Rough figures, taken from calculations and perturbed at random

| Crystal | Symmetry | Case | Theory | Result |
|---|---|---|---|---|
| HfO2 | Pca21 | Si on Hf's site next to Y on Hf's site | approximate HSE06 | E(0/−) - E_VBM 0.8 eV |
| α-Al2O3 | - | F-Ga pair (FO–GaAl) | approximate HSE06 | E_CBM - E(+/−) 1.74 eV |